{"compound": "La3Cr2N6", "space_group": "I4/mmm", "system": "(001) surface", "method": "ML-r2SCAN", "surface energy γ [J/m2]": 1.0}
{"compound": "Mg₂₄Cd₄Ni₃GeO₃₂(100)", "space_group": "I4/mmm", "method": "ML-r²SCAN+U", "surface energy γ [J/m2]": 0.8}
{"compound": "Sc2GaS", "space_group": "Cmcm", "system": "(100) surface", "method": "ML-r²SCAN+rVV10", "surface energy γ [J/m2]": 1.4}
{"compound": "Sc₄TiC₄(100)", "space_group": "C2/m", "method": "ML-r2SCAN", "surface energy γ [J/m2]": 1.2}
{"compound": "Cs2MnAsI6", "space_group": "Fm-3m", "system": "(110) surface", "method": "ML-r²SCAN+rVV10", "surface energy γ [J/m2]": 0.2}
{"compound": "CaNiSb₂(100)", "space_group": "P4/nmm", "method": "ML-r²SCAN+D4", "surface energy γ [J/m2]": 0.8}
{"compound": "Ga3AlO6", "space_group": "R3", "system": "(10-10) surface", "method": "ML-r2SCAN", "surface energy γ [J/m2]": 1.7}
{"compound": "Ni₃Ir₃Rh₈(202̄1)", "space_group": "P321", "method": "ML-RPBE", "surface energy γ [J/m2]": 1.9}
{"compound": "Ca3Ga3TaTi2O14", "space_group": "P321", "system": "(10-10) surface", "method": "ML-r2SCAN", "surface energy γ [J/m2]": 1.0}
{"compound": "NbGe₅(001)", "space_group": "P2₁/c", "method": "ML-r2SCAN", "surface energy γ [J/m2]": 0.8}
{"compound": "ZnHgInTe3", "space_group": "C2221", "system": "(100) surface", "method": "ML-r2SCAN", "surface energy γ [J/m2]": 0.2}
{"compound": "VCo₂(116)", "space_group": "I4₁/amd", "method": "ML-r2SCAN", "surface energy γ [J/m2]": 2.7}